Surrogate-model predictions

1. tetragonal Co₂B(110)/cubic Ag(110) stack: ML-estimated r2SCAN+rVV10 ideal work of separation 2.75 J/m2
2. tetragonal Gd₂BiO₂(001)/orthorhombic CaAg(010) stack: ML-estimated r2SCAN+rVV10 ideal work of separation 2 J/m2
3. Fm-3m Cu(111) on I4/mmm NbPd3(101): ML-estimated r2SCAN+rVV10 ideal work of separation 3.57 J/m2
4. hexagonal NbB₂(101̄1)/tetragonal Ca₄As₂O(001) stack: ML-estimated r2SCAN+rVV10 (remark: this method failed a lab check: work of separation) ideal work of separation 1.07 J/m2